formula	space group	method	remark	result
(21-2) Sn7Y40AsS32 surface	#2	ML-r2SCAN	-	surface energy per unit area 0.7 J/m²
OsHfLuB2	#127	ML-r2SCAN	-	ħω_p 3.9 eV
amorphous Si68Sr17Mg15 oxynitride with 38% N	-	ML-r2SCAN	a learned potential made the glass	estimated E_gap (incl. tail states) 3.4 eV
Ac4Si4Ir3Au	#1	ML-r2SCAN	-	bulk resistivity at room temperature 106 μΩ-cm